These calculated values have been blurred a little, so none is exact.

Applied to La dissolved in Ti at 900 K, approximate r²SCAN gives the ΔE_seg (deepest site) as -0.65 eV.
This section concerns a bilayer with ZrSeS on top of HfSe₂, whose conduction band offset ΔEc (positive if lower in HfSe₂) in approximate r2SCAN+rVV10 with HSE06 band edges is about 0.0 eV.
The predicted solute energy within AlN referenced to that within GaN for Fe in place of Al or Ga at the interface of AlN on GaN(0001) (2.85×10¹⁴ per cm²), using approximate r²SCAN, is about -0.06 eV.
In the case of Al on Sn's site next to Zn on Sn's site in rutile SnO2 (P42/mnm) (remark: the host may rearrange around Al_Sn–Zn_Sn(-1)), the (1−/2−) level relative to the valence band maximum from approximate PBE0 is about 1.77 eV.
Modelling a bilayer with BiOI on top of GeI₂ (remark: this method failed a lab check: barrier for holes) with approximate r2SCAN+rVV10 with HSE06 band edges, one finds that the valence band offset ΔEv (positive if lower in BiOI) is about 0.6 eV.
Question: For a complex of carbon at the oxygen position and zirconium at the indium position (C_O–Zr_In) in bixbyite In₂O₃ (#206) (remark: the host may rearrange around C_O–Zr_In(+5); C_O–Zr_In(+5) may not be converged), what is the metastable (5+/4+) level relative to the valence band maximum in approximate HSE? Answer: 1.91 eV.
According to approximate HSE, the dopant energy on the In sublattice deep inside In₀.₅Al₀.₅As, relative to the primary interface site for substitutional Ge on the Al or In site at the In₀.₅Al₀.₅As/InP(001) heterointerface (2D concentration of 1.43×10¹⁴ atoms per cm²) equals 0.0 eV.
Within the approximate r2SCAN with HSE06 band edges approximation, the ΦBp for crystalline Ru3Ir on amorphous Al2O3 with 4.5 O/nm² between them (remark: a learned potential made the glass; doubtful) takes the value 2.4 eV.
Property: valence band offset ΔEv (positive if lower in In₂Se₃-tet); system: a bilayer with In2Se3-tet on top of MoSSe (remark: this method failed a lab check: barrier for holes); approximate r2SCAN+rVV10 with HSE06 band edges value: about 0.2 eV.
For a complex of carbon at the arsenic position and a gallium-on-arsenic antisite defect (C_As–Ga_As) in GaAs, we find the approximate HSE pair binding energy for neutral pair from neutral constituents (positive means attraction) to be 0.1 eV.
Modelling oxygen diffusing interstitially in bulk 2H-WSe₂ (q = 0) with approximate HSE, one finds that the Em in the (0 0 1) plane is 1.7 eV.
For the pair binding energy for neutral pair from neutral constituents (positive means attraction) of a complex of boron at the carbon position and phosphorus at the carbon position (B_C–P_C) in 4H-SiC (#186), approximate HSE yields 2.86 eV.
